Neural-network predictions.

a-Si$_{26.8}$B$_{9.6}$Zr$_{1.9}$O$_{41.3}$N$_{20.4}$ / ML-r²SCAN (remark: a learned potential made the glass) / static k value: 5.40
MnCaP4O12 (C2/c) / ML-r²SCAN / hole effective mass: 31.9 m_0